Estimates for ideal, clean interfaces

{"formula": "SrF2 (110) covered by orthorhombic CaSnO3 (100)", "xc": "surrogate r2SCAN+rVV10", "work of separation [J/m²]": 1}
{"formula": "P63/mmc Re(10-10) on Fm-3m LuS(100)", "xc": "surrogate r2SCAN+rVV10", "work of separation [J/m²]": 2.5}
{"formula": "ScPtSb (110) covered by Cs2P3 (111)", "xc": "surrogate r2SCAN+rVV10", "work of separation [J/m²]": 0.8}
{"formula": "RuAl (110)/NbC (001) stack", "xc": "surrogate r2SCAN+rVV10", "remark": "this method has passed no lab check, and failed one on pairs that react", "work of separation [J/m²]": 3}